Surrogate-model predictions

{"compound": "X1-La2SiO5 (100)/rhombohedral BaSnF6 (10-10)", "method": "ML-estimated r²SCAN+rVV10", "work of separation [J m-2]": 0.47}
{"compound": "cubic Mo3Si (110)/orthorhombic BiInO3 (010)", "method": "ML-estimated r²SCAN+rVV10", "remark": "this method failed a lab check: work of separation", "work of separation [J m-2]": 2.67}
{"compound": "P63/mmc Cd(0001) on P-3m1 BaMg2Bi2(0001)", "method": "ML-estimated r²SCAN+rVV10", "remark": "this method failed a lab check: work of separation", "work of separation [J m-2]": 0.79}
{"compound": "hexagonal Ru (0001)/cubic SrHg (100)", "method": "ML-estimated r²SCAN+rVV10", "work of separation [J m-2]": 2.46}
{"compound": "NaCl-type NdTe (100)/orthorhombic PtGe2 (010)", "method": "ML-estimated r²SCAN+rVV10", "work of separation [J m-2]": 1.39}
{"compound": "tetragonal Nb5Si3 (110)/cubic HfB12 (110)", "method": "ML-estimated r²SCAN+rVV10", "work of separation [J m-2]": 4.93}
{"compound": "P4/mmm FeNi(100) on Fd-3m ZnGa2O4(110)", "method": "ML-estimated r²SCAN+rVV10", "remark": "this method failed a lab check: work of separation", "work of separation [J m-2]": 2.18}
{"compound": "I4/mmm TiAl3(101) on Im-3m Nb(100)", "method": "ML-estimated r²SCAN+rVV10", "work of separation [J m-2]": 3.8}
{"compound": "fcc Cu (100)/orthorhombic HfSi (210)", "method": "ML-estimated r²SCAN+rVV10", "work of separation [J m-2]": 3.1}
{"compound": "B2 TiRe (100)/kesterite Cu2ZnSnS4 (100)", "method": "ML-estimated r²SCAN+rVV10", "remark": "this method failed a lab check: work of separation", "work of separation [J m-2]": 3.06}
{"compound": "Pm-3m PdCu3(111) on Pbcn V2C(010)", "method": "ML-estimated r²SCAN+rVV10", "work of separation [J m-2]": 3.8}
{"compound": "TiSi2 (111) (Fddd)/orthorhombic Na2PtO2 (001)", "method": "ML-estimated r²SCAN+rVV10", "remark": "this method failed a lab check: work of separation", "work of separation [J m-2]": 0.8}
{"compound": "hexagonal TaS2 (0001)/monoclinic ScAl3N4 (010) [wurtzite (11-20)]", "method": "ML-estimated r²SCAN+rVV10", "remark": "this method failed a lab check: work of separation", "work of separation [J m-2]": 0.66}
{"compound": "cubic ScS (100)/cubic Si (110)", "method": "ML-estimated r²SCAN+rVV10", "remark": "this method failed a lab check: work of separation", "work of separation [J m-2]": 1.73}
{"compound": "Im-3m V(110) on R-3c NaNO3(10-11)", "method": "ML-estimated r²SCAN+rVV10", "remark": "this method failed a lab check: work of separation", "work of separation [J m-2]": 0.8}
{"compound": "Fm-3m Au(100) on I4/m Ba2CaWO6(001)", "method": "ML-estimated r²SCAN+rVV10", "remark": "this method failed a lab check: work of separation", "work of separation [J m-2]": 1.01}
{"compound": "cubic LaSn3 (110)/tetragonal AgInSe2 (110)", "method": "ML-estimated r²SCAN+rVV10", "remark": "this method failed a lab check: work of separation", "work of separation [J m-2]": 1.02}
{"compound": "P42/mnm CrO2(101) on Fm-3m TaC(100)", "method": "ML-estimated r²SCAN+rVV10", "work of separation [J m-2]": 2.2}
{"compound": "Pnma Sr2Sn(001) on Fm-3m NaCl(100)", "method": "ML-estimated r²SCAN+rVV10", "work of separation [J m-2]": 0.35}
{"compound": "bcc K (110)/trigonal Mg3Nb6O11 (11-20)", "method": "ML-estimated r²SCAN+rVV10", "remark": "this method failed a lab check: work of separation", "work of separation [J m-2]": 1.12}
{"compound": "Sr (111) deposited on BaSO4 (100) (baryte type)", "method": "ML-estimated r²SCAN+rVV10", "remark": "this method failed a lab check: a work of adhesion's change between two substrates", "work of separation [J m-2]": 0.98}
{"compound": "R-3m MgCN2(11-20) on I41/a AgTcO4(101)", "method": "ML-estimated r²SCAN+rVV10", "work of separation [J m-2]": 0.76}
{"compound": "fcc Pt (111)/cubic GaP (110)", "method": "ML-estimated r²SCAN+rVV10", "remark": "this method failed a lab check: work of separation", "work of separation [J m-2]": 2.61}
{"compound": "tetragonal FePt (001)/monoclinic Pd7Se2 (001)", "method": "ML-estimated r²SCAN+rVV10", "work of separation [J m-2]": 3.72}
{"compound": "TiSi2 (001) (Fddd)/CsCl-type SmRh (100)", "method": "ML-estimated r²SCAN+rVV10", "work of separation [J m-2]": 4.16}
{"compound": "rhombohedral SnSb2Te4 (0001)/ε-GaSe (0001)", "method": "ML-estimated r²SCAN+rVV10", "work of separation [J m-2]": 0.21}
{"compound": "hexagonal Na3P (10-10)/cubic C (111)", "method": "ML-estimated r²SCAN+rVV10", "work of separation [J m-2]": 1.07}
{"compound": "Pnma BaCu2Se2(101) on P-3m1 SrMg2Bi2(0001)", "method": "ML-estimated r²SCAN+rVV10", "work of separation [J m-2]": 0.8}
{"compound": "Pm-3m RuAl(100) on P63/mmc MoTe2(0001)", "method": "ML-estimated r²SCAN+rVV10", "remark": "this method failed a lab check: work of separation", "work of separation [J m-2]": 2.15}
{"compound": "fcc Au (110)/hexagonal CaIn2P2 (0001)", "method": "ML-estimated r²SCAN+rVV10", "remark": "this method failed a lab check: work of separation", "work of separation [J m-2]": 2.27}
{"compound": "cubic FeNi3 (111)/α-Ta (110)", "method": "ML-estimated r²SCAN+rVV10", "work of separation [J m-2]": 5.06}
{"compound": "cubic YB6 (110)/orthorhombic SrHfO3 (001)", "method": "ML-estimated r²SCAN+rVV10", "remark": "this method failed a lab check: work of separation", "work of separation [J m-2]": 2.16}